Estimated by a model fitted to DFT

According to surrogate HSE06, W occupying one Ga site and Si substituting for As on neighbouring sites in cubic GaAs has a binding energy for Si_As(-1) + W_Ga(+2) → Si_As–W_Ga(+1) of 0.88 eV. According to estimated HSE06, one Be atom in place of a host Hf atom immediately neighbouring Ca on the Hf sublattice in monoclinic HfO2 (P21/c) has a binding energy with the Fermi level at mid-gap of -0.43 eV. At the estimated HSE06 level, the Si_O-Y_Ga pair in β-Ga2O3 shows a fixed-charge binding energy for Si_O(+2) + Y_Ga(0) → Si_O–Y_Ga(+2) of 0.16 eV. According to ML-predicted HSE06, substitutional barium on the tin sublattice paired with tantalum replacing a tin atom in alpha-SnO has a binding energy (positive if they attract) (Ba_Sn(0) + Ta_Sn(+1) → Ba_Sn–Ta_Sn(+1)) of 0.06 eV. At the ML-HSE06 level, the Cr_i-H_i complex in β-Si3N4 shows a complex binding energy, Cr_i(+1) + H_i(-1) → Cr_i–H_i(0) of 1.86 eV. At the estimated HSE06 level, B on C's site next to Mg on C's site in 4H-SiC shows a binding energy (positive if they attract) (B_C(-1) + Mg_C(0) → B_C–Mg_C(-1)) of 0.73 eV. At the surrogate HSE06 level, a N_O substitution paired with interstitial fluorine in HfZrO4 (Pc) (an ordered alloy) shows a neutral complex dissociation energy of 1.73 eV. At the estimated HSE06 level, the Te_O-V_Zr pair in monoclinic ZrO2 shows a complex binding energy, Te_O(+4) + v_Zr(0) → Te_O–v_Zr(+4) of 7.03 eV. According to estimated HSE06, Fe substituting for Si next to substitutional F on the O site in HfSiO4 (I41/amd) has a binding energy for all-neutral constituents of 5.54 eV. At the ML-estimated HSE06 level, In substituting for Ca and a single Be interstitial on neighbouring sites in fluorite CaF2 shows a binding energy at E_F = the conduction band's bottom of 0.57 eV. At the ML-predicted HSE06 level, a Ni interstitial beside a Fe atom at an interstitial site in silicon shows a binding energy (positive if they attract) (Fermi level at the conduction band's bottom) of 0.18 eV. According to ML-estimated HSE06, interstitial hydrogen beside rhenium at a gallium site in zinc-blende GaP has a binding energy (positive if they attract) (Re_Ga(+1) + H_i(-1) → Re_Ga–H_i(0)) of 1.21 eV. At the estimated HSE06 level, Ti occupying one Zr site and the O monovacancy side by side in ZrSiO4 (I41/amd) shows an equilibrium binding energy at the valence band's top of 0.3 eV. According to ML-predicted HSE06, the O monovacancy paired with Te occupying one O site at nearest-neighbour distance in cubic Y2O3 has a binding energy (positive if they attract) (Te_O(0) + v_O(+1) → Te_O–v_O(+1)) of 0.87 eV. At the ML-predicted hybrid DFT (HSE06) level, a pair made of Na substituting for Al and a vanadium interstitial in alpha-aluminum oxide shows an association energy (> 0 is attractive) for Na(Al)^{2-} + vanadium(i)^{2+} -> (Na(Al)-vanadium(i))^{0} of 2.3 eV. At the ML-estimated HSE06 level, the nearest-neighbour pair of a single N vacancy and Mg substituting for B in bulk hexagonal BN shows a complex binding energy with E_F at the valence band's top of 2.81 eV. At the estimated HSE06 level, C on the P sublattice paired with a single B atom replacing In at nearest-neighbour distance in zinc-blende InP (F-43m) shows a binding energy of the neutral pair of -0.23 eV. According to ML-predicted HSE06, manganese in place of one aluminum atom next to a Mn_Al substitution in wurtzite AlN has a complex binding energy for total charge +1 of 0.44 eV. At the ML-predicted HSE06 level, Cl replacing a N atom next to Cu in place of one Ga atom in wurtzite GaN shows a binding energy evaluated at the valence band's top of 1.09 eV. According to estimated HSE06, the Ge monovacancy adjacent to I substituting for O in rutile GeO2 has a binding energy (positive if they attract) (I_O(+1) + v_Ge(-2) → I_O–v_Ge(-1)) of 4.72 eV. According to ML-predicted HSE06, N in place of one O atom next to P substituting for Al in rhombohedral LaAlO3 has a binding energy (attraction positive) for N_O(-1) + P_Al(0) → N_O–P_Al(-1) of 0.45 eV. At the estimated HSE06 level, a single Ag atom replacing Sc in the first coordination shell of B occupying one Sc site in bixbyite Sc2O3 shows a binding energy of the +1 complex of 1.03 eV. At the estimated HSE06 level, interstitial Cu next to interstitial K in In0.5Ga0.5As, with In and Ga in alternate (001) planes (the real alloy is mostly random) shows a binding energy at E_F = the conduction band's bottom of -0.19 eV. According to ML-HSE06, the S_O-V_O complex in wurtzite BeO (P63mc) has an equilibrium binding energy at the conduction band's bottom of 0.34 eV. At the ML-estimated HSE06 level, the Bi-on-Ge substitution with the Ge vacancy as its nearest neighbour in diamond-cubic Ge (Fd-3m) shows a fixed-charge binding energy for Bi_Ge(+1) + v_Ge(-2) → Bi_Ge–v_Ge(-1) of 1.48 eV. At the estimated HSE06 level, the nearest-neighbour pair of Se occupying one O site and N at an interstitial site in alpha-quartz SiO2 (P3221) shows a complex binding energy for total charge +2 of 0.71 eV. According to ML-estimated HSE06, a Zr atom occupying an In site paired with an extra, interstitial O atom in crystalline InGaZnO4, with Ga and Zn ordered in rows has a binding energy (positive if they attract) (Fermi level at mid-gap) of 0.32 eV. At the ML-HSE06 level, In at a W site beside C at a Se site in bulk 2H-WSe2 shows a binding energy (positive if they attract) (C_Se(0) + In_W(0) → C_Se–In_W(0)) of 0.52 eV. At the surrogate HSE06 level, As substituting for O in the first coordination shell of one Y atom in place of a host Ti atom in anatase TiO2 shows a binding energy (positive if they attract) (between neutral defects) of 1.77 eV. According to surrogate HSE06, Cu at a site normally held by Zn with substitutional C on the O site as its nearest neighbour in zincite (ZnO) has a binding energy of the pair in charge state +3 of 1.47 eV. According to ML-predicted HSE06, Nb substituting for Mo paired with the Na_Mo substitutional defect at nearest-neighbour distance in bulk 2H-MoS2 has an energy released by the reaction Na_Mo(-1) + Nb_Mo(-1) + h⁺ → Na_Mo–Nb_Mo(-1) of 0.25 eV. At the surrogate HSE06 level, a nearest-neighbor pair of O in place of one N atom and a F atom occupying a N site in sinoite (Si2N2O) shows a binding energy for all-neutral constituents of 1.03 eV.